Machine-learning estimates for real and hypothetical materials (not calculations).

With ML-r²SCAN, we obtain for Zr3AuN (space group P2221) a resistivity times mean free path of 22.5 ×10⁻¹⁶ Ω m².

With ML-r²SCAN, we obtain for La$_{7}$GaIr$_{2}$Rh$_{2}$ (space group I4/mcm) a states at Fermi level of 0.67 per eV per atom.

Calculations on Sc$_{2}$VNi$_{12}$Pd$_{2}$ (space group R-3m) with ML-r²SCAN yield a size of the spin polarisation at Fermi level of 55.2 %.

With ML-r²SCAN, we obtain for Rh$_{4}$Y$_{13}$ (space group C2/m) a permittivity at 633 nm (ε2) of 16.0.